A fitted model's guesses for materials that may not exist.

Within ML-r²SCAN, NaScO₂ (sodium scandium oxide) (space group R-3m) is found to have an electron band mass of 1.2 m0.